Properties predicted by machine learning.

Formula & Space group & Functional & Bulk modulus [GPa] \\
\hline
Gd$_4$B$_4$O$_{11}$Br$_2$ & C2/c & ML-r2SCAN & 113 \\
Y$_3$Fe$_4$Au$_2$Ge$_6$ & I4/mmm & ML-r2SCAN & 107 \\
Rb$_4$CuTa$_3$F$_{22}$ & P$\bar{1}$ & ML-r2SCAN+rVV10 & 21.3 \\
Ag$_2$MgSiS$_4$ & Pc & ML-r2SCAN+rVV10 & 63 \\